# A fitted model's guesses for materials that may not exist (not calculations)

Q: What does ML-r2SCAN+U give for Sr₂MnCrO₆ (Fm3̄m)?
A: The predicted energy band gap is 0.2 eV.

Q: What does ML-r²SCAN give for Ti3CoZn8 (Imm2)?
A: The predicted energy band gap is 0.0 eV.

Q: What does ML-r²SCAN give for Dy5Co2Ru (I4/mcm) (remark: 4f levels left out)?
A: The predicted energy band gap is 0.0 eV.

Task: estimate the ML-r²SCAN result for La₂Co₃Zn (P2).
Answer: predicted energy band gap 0.0 eV

Q: What does ML-r²SCAN give for Ca₂Mg₁₄Al₂Hg₃O₂₂ (P1̄)?
A: The predicted energy band gap is 1.9 eV.

Task: estimate the ML-r2SCAN+rVV10 result for La₄GaTeS₂ (P2/m).
Answer: predicted energy band gap 0.0 eV

Q: What does ML-r²SCAN give for LaMg₂Ga₂Ge₂ (P4̄m2)?
A: The predicted energy band gap is 0.0 eV.

Q: What does ML-r²SCAN give for TiCu₄Zn (Pmmm)?
A: The predicted energy band gap is 0.0 eV.

Task: estimate the ML-r²SCAN result for La₂Pt₄InGa₃ (P4̄m2).
Answer: predicted energy band gap 0.0 eV

Task: estimate the ML-r2SCAN+U result for double perovskite BaPrMn₂O₆ (remark: 4f levels left out).
Answer: predicted energy band gap 0.0 eV

Task: estimate the ML-r2SCAN+rVV10 result for RbFe₂I₆ (P3̄1m).
Answer: predicted energy band gap 0.1 eV

Task: estimate the ML-r2SCAN+rVV10 result for K₈ScO₄ (C2/m).
Answer: predicted energy band gap 0.0 eV